compound, space group, functional, remark, result
CaNi3Rh2, P6/mmm, ML-PBEsol, -, enthalpy of formation -0.09 eV atom⁻¹
PdGe deposited on c-BN(110), -, ML-r2SCAN, -, energy per unit interface area 3.90 J m⁻²
SrPtIn2(010) surface, Cmcm, ML-r2SCAN, -, E_vac − EF 2.59 eV
Ir3Tc on amorphous SiO2, -, ML-r2SCAN, a learned potential made the glass; this method failed a lab check, effective work function 4.72 eV